Estimated by a model fitted to DFT

surrogate r2SCAN+rVV10 gives Mg (0001) (P6_3/mmc)/V2MoO8 (010) (Cmm2) (remark: this method failed a lab check: work of separation) a work of separation of 3.01 J/m².
surrogate r2SCAN+rVV10 predicts that DyH2 (111) (Fm-3m)/SrPd5 (0001) (P6/mmm) has a work of separation of 2.96 J/m².
surrogate r2SCAN+rVV10 predicts that Ag2O (110) (Pn-3m)/BaS (100) (Fm-3m) has a work of separation of 1.22 J/m².
surrogate r2SCAN+rVV10 gives Sn (101) (I4_1/amd)/SrSn (001) (Cmcm) a work of separation of 1.15 J/m².